A fitted model's guesses for known or invented materials (not first-principles results)

Calculations on the Al(110)–single-layer SnO interface with ML-r²SCAN+rVV10 yield an unrelaxed work of separation W$_{sep}$ of 0.63 J/m^2.
With ML-r²SCAN with hybrid band edges, we obtain for amorphous Sr1O0.61N0.26 on 4H-SiC (remark: a learned potential made the glass; this method failed a lab check) a conduction band offset (Sr$_1$O$_{0.61}$N$_{0.26}$ relative to 4H-SiC) of -1.04 eV.
With ML-r²SCAN with hybrid band edges, we obtain for the amorphous Ba$_2$Y$_2$O$_5$/single-layer WS$_2$ interface (remark: a learned potential made the glass; this method failed a lab check) a conduction band offset (Ba$_2$Y$_2$O$_5$ relative to WS$_2$) of 3.04 eV.
Calculations on the (01$\bar{1}$) surface plane of Nd$_6$Si$_4$S$_{17}$ [No. 2] with ML-RPBE yield a ΔE_CH$_3$* (RPBE) of 1.41 eV.
Calculations on the (021) surface plane of Sr$_2$Ca(SO$_4$)F$_4$ [No. 51] with ML-DFT-r2SCAN yield an E$_{surf}$ of 0.51 J/m^2.
Calculations on TbMn$_6$Si$_6$ [No. 191] with ML-DFT-PBEsol yield a room-temperature resistivity of 68 uOhm cm.
With ML-r²SCAN+rVV10, we obtain for KLiThS3 [Cmcm] a predicted bandgap energy of 3.15 eV.
With ML-HSE06 + spin-orbit coupling, we obtain for Si0.21875Ge0.6875Sn0.09375/Al0.5625Ga0.4375As on GaAs(110) (remark: this method failed a lab check) a CBM of Al$_{0.5625}$Ga$_{0.4375}$As relative to Si$_{0.21875}$Ge$_{0.6875}$Sn$_{0.09375}$ of 0.35 eV.